Output of a DFT surrogate for possibly hypothetical materials (not simulated directly).

| compound | functional | remark | work of separation [J/m²] |
|---|---|---|---|
| TiN(001)/PdCoO2(01−11) (delafossite structure) stack | ML-r2SCAN+rVV10 | this method failed a lab check | 2.4 |
| Ir(001)/Nb-terminated NbB2(0001) (aluminium diboride structure) stack | ML-r2SCAN+rVV10 | this method failed a lab check | 6.6 |
| Zr(0001) on Al2O3(100) (β-gallia structure) | ML-r2SCAN+rVV10 | this method failed a lab check | 1.1 |
| Zn(0001)/NaF(001) (rock salt structure) stack | ML-r2SCAN+rVV10 | this method failed a lab check | 0.3 |
| Sn(100) on WO3(−101) (monoclinic tungsten trioxide structure) | ML-r2SCAN+rVV10 | this method failed a lab check | 0.5 |
| Cd(0001) on C-ended Ti3AlC(111) (antiperovskite structure) | ML-r2SCAN+rVV10 | this method failed a lab check | 1.9 |
| CuPd(110)/La2SiO5(100) (X1 oxyorthosilicate structure) stack | ML-r2SCAN+rVV10 | this method failed a lab check | 1.1 |
| Cd(0001)/Mo2B(101) (CuAl2 structure) stack | ML-r2SCAN+rVV10 | this method failed a lab check | 2.5 |
| Os(0001)/TaN(001) (rock salt structure) stack | ML-r2SCAN+rVV10 | this method failed a lab check | 4.3 |
| Ru(0001)/Ti-terminated Ti2SC(0001) (211 MAX structure) stack | ML-r2SCAN+rVV10 | this method failed a lab check | 5.4 |
| Ca(111)/HfGeO4(001) (scheelite structure) stack | ML-r2SCAN+rVV10 | this method failed a lab check | 2.1 |
| Sb(0001)/IrO2(101) (rutile structure) stack | ML-r2SCAN+rVV10 | this method failed a lab check | 1.2 |
| Tl(0001)/HfSi2(101) (C49 structure) stack | ML-r2SCAN+rVV10 | this method failed a lab check | 1.2 |
| CuZn(110) on Mo2B(101) (CuAl2 structure) | ML-r2SCAN+rVV10 | this method failed a lab check | 3.6 |
| Ir(001)/ZnGa2O4(001) (spinel structure) stack | ML-r2SCAN+rVV10 | this method failed a lab check | 1.6 |
| Au(001)/Al-terminated Ti2AlC(0001) (211 MAX structure) stack | ML-r2SCAN+rVV10 | this method failed a lab check | 3.2 |